Crystal & Symmetry & Method & Optical reflectivity R at 633 nm [%] \\
\hline
LaRhAl3 & I4mm, no. 107 & ML-r2SCAN & 59 \\
Ta9NiB2Pb2C4 & P4/mmm & ML-r2SCAN & 53 \\
BaRhAu4 & Cmcm, no. 63 & ML-r2SCAN & 55 \\
Ru3B & Cm, no. 8 & ML-r2SCAN & 67 \\
CuSn3Al & C2/m & ML-r2SCAN & 71 \\
Zr3Ga3AlGe2 & P-62m & ML-r2SCAN & 55 \\
ZrCo2Rh & P-1, no. 2 & ML-r2SCAN & 58 \\
WTa2B4 & Immm, no. 71 & ML-r2SCAN & 61 \\
Hf4NiGe & I422, no. 97 & ML-r2SCAN & 56 \\
TaVAgIr & Pmmm, no. 47 & ML-r2SCAN & 58 \\
Zr4Mn3Ir & P2/m & ML-r2SCAN & 58 \\
Ho4ScTiCo2Hg10B2 & Cm, no. 8 & ML-r2SCAN & 57 \\
Sc11V8C19 & R3m, no. 160 & ML-r2SCAN & 46 \\
Mg6Cd2O & Fm-3m, no. 225 & ML-r2SCAN & 75 \\
Cs3Ti2MnRu4Pt2 & I4mm, no. 107 & ML-r2SCAN & 46 \\
PdInIrO6 & P-31c, no. 163 & ML-r2SCAN & 26 \\